Estimated by a model fitted to DFT

According to ML-hybrid DFT (HSE06), Ca on Hf's site next to interstitial N in monoclinic HfO2 (P21/c) has a complex binding energy for Ca_Hf[2−] + N_i[3+] -> (Ca_Hf–N_i)[1+] (energy released on pairing) of 2.37 eV. According to ML-estimated hybrid DFT (HSE06), a pair made of zirconium at the silicon position and germanium at the silicon position (ZrSi–GeSi) in beta-silicon nitride has a complex binding energy for Ge_Si[2−] + Zr_Si[0] -> (Ge_Si–Zr_Si)[2−] (energy released on pairing) of 0.65 eV. At the ML-predicted hybrid DFT (HSE06) level, a pair made of carbon at the oxygen position and beryllium at the zirconium position (CO–BeZr) in ordered Hf0.5Zr0.5O2 (Pc, no. 7) (an ordered alloy) shows a complex binding energy for Fermi level at the conduction band minimum (energy released on pairing) of -0.62 eV. At the ML-hybrid DFT (HSE06) level, Y on Zn's site next to a vacancy of Zn in InGaZnO4 (P2/m) (an ordered alloy) shows a complex binding energy for Y_Zn[1+] + Va_Zn[2−] -> (Y_Zn–Va_Zn)[1−] (energy released on pairing) of 1.07 eV. At the surrogate hybrid DFT (HSE06) level, Be on Ga's site next to interstitial N in beta-Ga2O3 (C2/m) shows a complex binding energy for Be_Ga[0] + N_i[2+] -> (Be_Ga–N_i)[2+] (energy released on pairing) of 1.49 eV. At the ML-hybrid DFT (HSE06) level, a pair made of a carbon interstitial and aluminum at the germanium position (C_i–Al_Ge) in α-quartz germanium dioxide shows a complex binding energy for Al_Ge[1−] + C_i[2+] -> (Al_Ge–C_i)[1+] (energy released on pairing) of 2.5 eV. According to ML-hybrid DFT (HSE06), a pair made of selenium at the oxygen position and chlorine at the oxygen position (SeO–ClO) in rhombohedral lanthanum aluminate has a complex binding energy for Cl_O[1+] + Se_O[2+] -> (Cl_O–Se_O)[3+] (energy released on pairing) of 0.16 eV. At the ML-predicted hybrid DFT (HSE06) level, a pair made of niobium at the gallium position and cadmium at the gallium position (NbGa–CdGa) in gallium arsenide shows a complex binding energy for Cd_Ga[1−] + Nb_Ga[0] -> (Cd_Ga–Nb_Ga)[1−] (energy released on pairing) of 0.08 eV. At the estimated hybrid DFT (HSE06) level, a pair made of a copper interstitial and a lattice vacancy (Cu_i–Va_Si) in silicon shows a complex binding energy for Va_Si[0] + Cu_i[1+] -> (Va_Si–Cu_i)[1+] (energy released on pairing) of 1.22 eV. According to ML-estimated hybrid DFT (HSE06), a pair made of antimony at the tin position and molybdenum at the tin position (SbSn–MoSn) in tetragonal rutile tin dioxide has a complex binding energy for Mo_Sn[1+] + Sb_Sn[1+] -> (Mo_Sn–Sb_Sn)[2+] (energy released on pairing) of -0.3 eV. At the ML-predicted hybrid DFT (HSE06) level, a pair made of tantalum at the tungsten position and rhenium at the tungsten position (TaW–ReW) in 2H-tungsten diselenide shows a complex binding energy for Re_W[1+] + Ta_W[1−] -> (Re_W–Ta_W)[0] (energy released on pairing) of 0.37 eV. According to estimated hybrid DFT (HSE06), a pair made of a cobalt interstitial and lithium at the zirconium position (Co_i–Li_Zr) in monoclinic zirconia (P21/c, no. 14) has a complex binding energy for neutral defects (energy released on pairing) of 6.48 eV. At the ML-estimated hybrid DFT (HSE06) level, a pair made of interstitial oxygen and zinc at the silicon position (O_i–Zn_Si) in α-quartz silica (P3221, no. 154) shows a complex binding energy for Fermi level at the valence band maximum (energy released on pairing) of 1.91 eV. At the estimated hybrid DFT (HSE06) level, a pair made of a copper interstitial and phosphorus at the silicon position (Cu_i–P_Si) in 3C-silicon carbide (F-43m, no. 216) shows a complex binding energy for neutral defects (energy released on pairing) of 0.77 eV. At the surrogate hybrid DFT (HSE06) level, a pair made of a cobalt interstitial and germanium at the cadmium position (Co_i–Ge_Cd) in cadmium telluride shows a complex binding energy for Fermi level in the middle of the gap (energy released on pairing) of 0.14 eV.